Machine-learning estimates, not calculations

We ran surrogate r²SCAN+rVV10 on Pnma ThSe2(101) on Fd-3m Ag2MoO4(111) and found that its work of separation per unit area is 0.98 J/m^2.